Estimates, from a fitted model

Columns: ML-estimated C_11 [GPa]; ML-estimated formation enthalpy per atom [eV/at.]
Sc8Pd, 99 -0.29
In0.7072Ga0.2357O, 154 -1.74
Hf17Si31, 250 -0.65
Ba0.95Sr0.05Se, 87 -2.33
Hf0.94Zr0.06C0.96, 502 -1.09
MnC0.582Ga0.388, 273 -0.13
F2, 6.3 -0.22
Er0.9Nd0.1, 78 -0.09
Hf0.85Ga0.15O1.9091, 365 -3.62
Ba2AsF9, 65 -3.35
LiHgBr3, 29.6 -1.06
Fe0.58Ni1.42, 244 -0.09
TaAl2AsO8, 173 -2.75
K2Ba2Sr2NF7, 82 -3.25
V5SnGe2, 251 -0.35
Al3In4P7, 120 -0.51
Cd0.93Mg0.07CO3, 187 -1.61
Rb3CoBr5, 24.4 -1.62
Mn0.52Co0.48, 238 -0.15
Cs3Ca3Ge3N7, 140 -0.66
Si5Ir4, 365 -0.61
Be2Si0.9C0.1O4, 316 -3.08
SnPb, 55 -0.04
CaIF, 66 -3.03